Predictions of a model fitted to DFT:

amorphous Sn39Te51Se10 was studied in ML-r²SCAN with HSE06's shift (remark: a learned potential made the glass; this method failed a lab check), where its predicted Tauc gap equals 0.45 eV.
Within ML-r²SCAN with HSE06's shift, amorphous Zr0.59La0.36Nb0.05O1.845 (remark: a learned potential made the glass; this method failed a lab check) is found to have a predicted Tauc gap of 4.90 eV.
amorphous Si56La25B19 oxide was studied in ML-r²SCAN with HSE06's shift (remark: a learned potential made the glass; this method failed a lab check), where its predicted Tauc gap equals 6.58 eV.
amorphous Sn56Si32Hf12 oxide was studied in ML-r²SCAN with HSE06's shift (remark: a learned potential made the glass; this method failed a lab check), where its predicted Tauc gap equals 3.37 eV.
amorphous Al0.58La0.42OxNy (N/(N+O) = 0.33) was studied in ML-r²SCAN with HSE06's shift (remark: a learned potential made the glass; this method failed a lab check), where its predicted Tauc gap equals 3.85 eV.
Within ML-r²SCAN with HSE06's shift, amorphous Sb63Ta37 (remark: a learned potential made the glass; this method failed a lab check) is found to have a predicted Tauc gap of 1.56 eV.
amorphous Si47Zr37Sn9Bi7 oxide was studied in ML-r²SCAN with HSE06's shift (remark: a learned potential made the glass; this method failed a lab check), where its predicted Tauc gap equals 5.04 eV.
amorphous Bi34S28Te38 was studied in ML-r²SCAN with HSE06's shift (remark: a learned potential made the glass; this method failed a lab check), where its predicted Tauc gap equals 1.01 eV.
amorphous As44Ga13Te43 was studied in ML-r²SCAN with HSE06's shift (remark: a learned potential made the glass; this method failed a lab check), where its predicted Tauc gap equals 0.75 eV.
amorphous In0.72Al0.2Sr0.08OxNy (N/(N+O) = 0.22) was studied in ML-r²SCAN with HSE06's shift (remark: a learned potential made the glass; this method failed a lab check), where its predicted Tauc gap equals 2.20 eV.
amorphous Pb71Si18S11 oxide was studied in ML-r²SCAN with HSE06's shift (remark: a learned potential made the glass; this method failed a lab check), where its predicted Tauc gap equals 3.38 eV.
amorphous Ge13Sb23Se37Si27 was studied in ML-r²SCAN with HSE06's shift (remark: a learned potential made the glass; this method failed a lab check), where its predicted Tauc gap equals 0.89 eV.